ML-HSE gives CoLa2ZrO6 (P21/c) an ε_∞ of 4.48.
ML-r²SCAN+U gives tetragonal Ba2CrTeO6 (I4/mmm) (for T = 300 K) an isotopically pure κ_ph of 5.5 W/(m K).